* Ga(010) on CaO(001) (rock salt structure): ML-r²SCAN+rVV10 with HSE06 band edges Schottky barrier height for electrons 2.9 eV
* RuAl(110)–NaTaO3(001) interface: ML-r²SCAN+rVV10 with HSE06 band edges Schottky barrier height for electrons 0.3 eV
* Ir(111)–InTaO4(010) interface: ML-r²SCAN+rVV10 with HSE06 band edges Schottky barrier height for electrons 2.0 eV
* Ag(111) on YF3(010) (β-YF3 structure): ML-r²SCAN+rVV10 with HSE06 band edges Schottky barrier height for electrons 3.8 eV
* Rh(001)–Li2SiO3(100) interface: ML-r²SCAN+rVV10 with HSE06 band edges Schottky barrier height for electrons 3.4 eV
* K(110)–Li2O(110) interface: ML-r²SCAN+rVV10 with HSE06 band edges Schottky barrier height for electrons 2.6 eV
* Cu3Au(111)–Y2Si2O7(111) interface: ML-r²SCAN+rVV10 with HSE06 band edges Schottky barrier height for electrons 2.7 eV
* Ir(111)–La2SiO5(−101) interface: ML-r²SCAN+rVV10 with HSE06 band edges Schottky barrier height for electrons 3.5 eV
* Al(111)–SnO2(100) interface: ML-r²SCAN+rVV10 with HSE06 band edges Schottky barrier height for electrons -0.6 eV
* W(110)–diamond-structured C(111) interface: ML-r²SCAN+rVV10 with HSE06 band edges Schottky barrier height for electrons 4.1 eV
* Pb(001)–MgGa2O4(001) interface: ML-r²SCAN+rVV10 with HSE06 band edges Schottky barrier height for electrons 1.3 eV
* Os(0001) on YAlO3(100) (orthorhombic perovskite structure): ML-r²SCAN+rVV10 with HSE06 band edges Schottky barrier height for electrons 3.5 eV
* Al3Sc(111)–tetragonal zirconia-structured ZrO2(101) interface: ML-r²SCAN+rVV10 with HSE06 band edges Schottky barrier height for electrons 1.3 eV
* Cd(0001)–AlN(10−10) interface: ML-r²SCAN+rVV10 with HSE06 band edges Schottky barrier height for electrons 2.8 eV
* Pd(111) on NaCl(110) (rock salt structure): ML-r²SCAN+rVV10 with HSE06 band edges Schottky barrier height for electrons 3.1 eV
* Pd(111)–GaN(10−10) interface: ML-r²SCAN+rVV10 with HSE06 band edges Schottky barrier height for electrons 1.8 eV
* Ni(001)–KCl(110) interface: ML-r²SCAN+rVV10 with HSE06 band edges Schottky barrier height for electrons 2.3 eV
* Pd(001)–baddeleyite-structured HfO2(001) interface: ML-r²SCAN+rVV10 with HSE06 band edges Schottky barrier height for electrons 2.3 eV
* Os(0001) on LaOBr(001) (matlockite structure): ML-r²SCAN+rVV10 with HSE06 band edges Schottky barrier height for electrons 1.7 eV
* W(110)–CaWO4(001) interface: ML-r²SCAN+rVV10 with HSE06 band edges Schottky barrier height for electrons 1.4 eV
* Rh(001)–Sb2O3(100) interface: ML-r²SCAN+rVV10 with HSE06 band edges Schottky barrier height for electrons 1.6 eV
* Pt(111)–Y2O3(110) interface: ML-r²SCAN+rVV10 with HSE06 band edges Schottky barrier height for electrons 3.1 eV
* Fe(110)–AlPO4(10−12) interface: ML-r²SCAN+rVV10 with HSE06 band edges Schottky barrier height for electrons 2.9 eV
* Ta(110) on YVO4(110) (zircon structure): ML-r²SCAN+rVV10 with HSE06 band edges Schottky barrier height for electrons 0.4 eV
* W(110)–Sc2Si2O7(111) interface: ML-r²SCAN+rVV10 with HSE06 band edges Schottky barrier height for electrons 2.0 eV
* TiN(001)–CaMoO4(001) interface: ML-r²SCAN+rVV10 with HSE06 band edges Schottky barrier height for electrons 0.3 eV
* Ir(001)–BaO(110) interface: ML-r²SCAN+rVV10 with HSE06 band edges Schottky barrier height for electrons 1.0 eV
* Ta(110)–MgAl2O4(001) interface: ML-r²SCAN+rVV10 with HSE06 band edges Schottky barrier height for electrons 2.7 eV
* Tl(0001)–LiAlO2(100) interface: ML-r²SCAN+rVV10 with HSE06 band edges Schottky barrier height for electrons 2.0 eV
* Pt3Sn(111) on Al2SiO5(001) (andalusite structure): ML-r²SCAN+rVV10 with HSE06 band edges Schottky barrier height for electrons 4.1 eV
* Ba(110)–Li3PO4(110) interface: ML-r²SCAN+rVV10 with HSE06 band edges Schottky barrier height for electrons 2.4 eV
* NiAl(110)–CaTiO3(001) interface: ML-r²SCAN+rVV10 with HSE06 band edges Schottky barrier height for electrons 0.1 eV